Output of a DFT surrogate for real and hypothetical materials (not first-principles results)

1. InAsP (50% P)/GaAsSb (43.75% Sb) heterostructure, (001) orientation, at the in-plane lattice constant of GaAs: ML-HSE06 + SOC (remark: this method failed a lab check) conduction-band offset (GaAs₀.₅₆₂₅Sb₀.₄₃₇₅ minus InAs₀.₅P₀.₅) 0.52 eV
2. In₀.₂₅Ga₀.₇₅P₀.₃₇₅Sb₀.₆₂₅/In₀.₅Al₀.₅As₀.₅P₀.₅ heterostructure, (001) orientation, at the in-plane lattice constant of InP: ML-HSE06 + SOC (remark: this method failed a lab check) valence-band offset (In₀.₂₅Ga₀.₇₅P₀.₃₇₅Sb₀.₆₂₅ minus In₀.₅Al₀.₅As₀.₅P₀.₅) 0.89 eV